# Estimates from a network trained on simulations

When a film of IrSn2 on β-Ga2O3(100) is calculated with ML-r2SCAN with HSE06 band edges (remark: this method failed a lab check), the n-type barrier height is 0.62 eV.
When Y5Si3 on ZnO(0001) is calculated with ML-r2SCAN with HSE06 band edges (remark: this method failed a lab check), the n-type barrier height is -0.44 eV.
When a film of Ca2N on 6H-SiC(0001) is calculated with ML-r2SCAN with HSE06 band edges (remark: this method failed a lab check), the n-type barrier height is 1.08 eV.
When a film of AuPb2 on CdS(000-1) is calculated with ML-r2SCAN with HSE06 band edges (remark: this method failed a lab check), the n-type barrier height is 0.48 eV.